{"compound": "amorphous Si56Al44 oxide", "method": "ML-DFT-r2SCAN", "remark": "a learned potential made the glass", "static dielectric constant": 5.28}
{"compound": "amorphous indium zirconium oxynitride (Zr/(In+Zr) = 0.26, N/(N+O) = 0.41)", "method": "ML-DFT-r2SCAN", "remark": "a learned potential made the glass", "static dielectric constant": 22.0}
{"compound": "amorphous silicon boron oxynitride (B/(Si+B) = 0.24, N/(N+O) = 0.67)", "method": "ML-DFT-r2SCAN", "remark": "a learned potential made the glass", "static dielectric constant": 6.47}
{"compound": "a-Hf0.51Si0.34Ge0.15O2", "method": "ML-DFT-r2SCAN", "remark": "a learned potential made the glass", "static dielectric constant": 10.2}
{"compound": "amorphous La54Fe29Hf17 oxide", "method": "ML-DFT-r2SCAN", "remark": "a learned potential made the glass", "static dielectric constant": 22.0}
{"compound": "amorphous Si93Ni7 oxide", "method": "ML-DFT-r2SCAN", "remark": "a learned potential made the glass", "static dielectric constant": 3.95}
{"compound": "a-Ta0.4La0.3Y0.21W0.09O2.04", "method": "ML-DFT-r2SCAN", "remark": "a learned potential made the glass", "static dielectric constant": 19.8}
{"compound": "a-Al0.59Ta0.41O1.91", "method": "ML-DFT-r2SCAN", "remark": "a learned potential made the glass", "static dielectric constant": 11.9}